Estimated by a model fitted to DFT

{"compound": "P-3m1 TiS2(0001) on Pnma SrCO3(001)", "method": "ML-r2SCAN+rVV10", "work of separation [J/m^2]": 0.3}
{"compound": "PrHg (100) covered by Co2FeAl (110)", "method": "ML-r2SCAN+rVV10", "work of separation [J/m^2]": 3.2}
{"compound": "I4/mcm W2B(211) on Pm-3m SrTiO3(100)", "method": "ML-r2SCAN+rVV10", "remark": "this method failed a lab check: work of separation", "work of separation [J/m^2]": 2.3}
{"compound": "MoN (11-20) covered by Hf (10-11)", "method": "ML-r2SCAN+rVV10", "work of separation [J/m^2]": 4.6}